Estimated by a model fitted to DFT

We ran ML-predicted r2SCAN+rVV10 on Al(111) on Nb2C(01−12) (anti-CdI2 structure) (remark: this method has passed no lab check, and failed one on pairs that react) and found that its interface separation energy is 3.27 J/m^2.

We ran ML-predicted r2SCAN+rVV10 on W(110) [Im-3m] deposited on SrCaGe(100) [Pnma] (remark: this method failed a lab check: work of separation) and found that its work of separation per unit area is 1.16 J/m^2.

When Ti3InN(110) [Pm-3m] deposited on Pt(110) [Fm-3m] is calculated with ML-predicted r2SCAN+rVV10, the work of separation per unit area is 6.59 J/m^2.

When TiTe2(0001) [P-3m1] deposited on LaSn3(111) [Pm-3m] is calculated with ML-predicted r2SCAN+rVV10, the work of separation per unit area is 0.75 J/m^2.